Estimated by a model fitted to DFT

ML-predicted HSE06 run on silicon, Mg at a Si site next to a Fe atom at an interstitial site (remark: shallow levels aren't counted) finished: thermodynamic +1/0 level above the valence band = 0.23 eV
ML-HSE06 run on monoclinic HfO2 [P21/c], Ba on Hf's site next to La on Hf's site (remark: shallow levels aren't counted) finished: ε(+1/0) referenced to the valence band edge = 0.48 eV